Estimates from a network trained on simulations for possibly hypothetical materials (not calculations):

| Formula | Symmetry | Functional | Bulk/shear modulus ratio |
|---|---|---|---|
| K$_2$ScCu$_2$Ge$_4$Pt$_2$ | R3m, #160 | ML-DFT-r2SCAN | 2.1 |
| SrSn$_3$Bi$_2$Te$_3$O | P3m1, #156 | ML-r²SCAN+rVV10 | 2.1 |